Calculated results with some random noise added

Calculations on Li in an interstitial position neighboring O-site N in monoclinic HfO2 (P2_1/c, no. 14) with approximate HSE06 (remark: N_O–Li_i(+6) may not be converged; N_O–Li_i(+5) may not be converged) yield a (6+/5+) level's depth below the conduction band minimum of 4.88 eV.

With approximate HSE06, we obtain for O in an interstitial position neighboring Si-site B in beta-Si3N4 (P6_3/m, no. 176) (remark: B_Si–O_i(+1) can rearrange into a lower defect; B_Si–O_i(0) can rearrange into a lower defect; B_Si–O_i can rearrange into a lower defect) a (1+/0) level's depth below the conduction band minimum of 6.05 eV.

With approximate HSE06, we obtain for Mg on Ga's site next to a vacancy of N in wurtzite GaN (P63mc) a (2+/0) level's depth below the conduction band minimum of 2.25 eV.

Calculations on the Se vacancy in zinc-blende ZnSe (F-43m, no. 216) with approximate HSE06 yield a (2+/0) level's depth below the conduction band minimum of 1.1 eV.